Formula	Space group	Theory	ion-clamped dielectric constant
Al₆NbSr₂O₁₂F₃	Cm, #8	ML-HSE06	2.80
Y2Te4O11	C2/c	ML-r²SCAN	4.38
GaSeF	P3m1	ML-HSE06	4.32
Sb3AsS6	Pmc21	ML-HSE06	10.7